Learned estimates of DFT results for known or invented materials.

SnBa2P (space group I-42m) by ML-r2SCAN+rVV10 => unscreened intraband plasma energy 1.4 eV
Sr5Ir2Au (space group I4/mcm, no. 140) by ML-r²SCAN => interband imaginary permittivity ε″ at 1 eV 22
Rb4Ru2BiAs (space group Amm2, no. 38) by ML-r2SCAN+rVV10 => energy separation between the two highest valence bands 0.07 eV
MgNb3S6 (space group P6_322, no. 182) by ML-r²SCAN => incompressibility K 69 GPa